Estimated by a model fitted to DFT

- TiC(100)/MgWO4(010) interface: ML-r2SCAN+rVV10 (remark: this method failed a lab check: work of separation) work of separation (WoS) 0.58 J m⁻²
- CoPt(001)/Ga2AsP(100) [zincblende (110)] interface: ML-r2SCAN+rVV10 (remark: this method failed a lab check: work of separation) work of separation (WoS) 3.17 J m⁻²
- LaOF(100)/LaInO3(100) interface: ML-r2SCAN+rVV10 work of separation (WoS) 1.34 J m⁻²
- Mg2Si(110)/Mg2Ge(110) interface: ML-r2SCAN+rVV10 work of separation (WoS) 2.03 J m⁻²
- SrHfO3(001)/ZnGa2O4(110) interface: ML-r2SCAN+rVV10 work of separation (WoS) 2.74 J m⁻²
- TiB2(10-11)/LiCl(100) interface: ML-r2SCAN+rVV10 (remark: this method failed a lab check: work of separation) work of separation (WoS) 0.41 J m⁻²
- NdZn(100)/rhombohedral InSe(0001) interface: ML-r2SCAN+rVV10 (remark: this method failed a lab check: work of separation) work of separation (WoS) 1.75 J m⁻²
- Im-3m Li(110) on Fm-3m Rh2P(100): ML-r2SCAN+rVV10 work of separation (WoS) 3.08 J m⁻²
- P4/nmm Ta2Se(001) on Pm-3m NbRh3(100): ML-r2SCAN+rVV10 work of separation (WoS) 1.75 J m⁻²
- Zr2Ni(101)/NiSi3P4(100) interface: ML-r2SCAN+rVV10 (remark: this method failed a lab check: work of separation) work of separation (WoS) 3.83 J m⁻²
- CaSO4(001)/P(010) interface: ML-r2SCAN+rVV10 work of separation (WoS) 0.23 J m⁻²
- AgMg(110)–HfSiO4(101) interface: ML-r2SCAN+rVV10 (remark: this method failed a lab check: a work of adhesion's change between two substrates) interfacial cleavage energy 1.42 J m⁻²
- MgTe2(100)/SiO2(100) [I-42d] interface: ML-r2SCAN+rVV10 work of separation (WoS) 1.72 J m⁻²
- Cu3Au(110)/TmMg(110) interface: ML-r2SCAN+rVV10 work of separation (WoS) 3.35 J m⁻²
- Nb2Se(001)/V3Ge(110) interface: ML-r2SCAN+rVV10 work of separation (WoS) 2.89 J m⁻²
- V2AlC(0001)/VIr3(110) interface: ML-r2SCAN+rVV10 work of separation (WoS) 5.84 J m⁻²
- Cmcm ZrGe2(010) on Imm2 Cu2SnTe3(101): ML-r2SCAN+rVV10 work of separation (WoS) 1.46 J m⁻²
- Li(110)–SrO-terminated SrTiO3(001) interface: ML-r2SCAN+rVV10 (remark: this method failed a lab check: a work of adhesion's change between two substrates) interfacial cleavage energy 0.92 J m⁻²
- La(111) on MgTiO3(0001) (ilmenite structure): ML-r2SCAN+rVV10 (remark: this method failed a lab check: a work of adhesion's change between two substrates) interfacial cleavage energy 1.38 J m⁻²
- CaWO4(001)/BaTe3(001) interface: ML-r2SCAN+rVV10 work of separation (WoS) 0.26 J m⁻²
- P-6m2 NbN(10-10) on P-3m1 NiTe2(0001): ML-r2SCAN+rVV10 work of separation (WoS) 0.49 J m⁻²
- Ti4O5(001)/CsHgF3(100) interface: ML-r2SCAN+rVV10 (remark: this method failed a lab check: work of separation) work of separation (WoS) 3.71 J m⁻²
- I4/mmm Gd2BiO2(101) on R-3m TlBiTe2(0001): ML-r2SCAN+rVV10 (remark: this method failed a lab check: work of separation) work of separation (WoS) 0.45 J m⁻²
- Ca(111)–KMgF3(110) interface: ML-r2SCAN+rVV10 (remark: this method failed a lab check: a work of adhesion's change between two substrates) interfacial cleavage energy 0.63 J m⁻²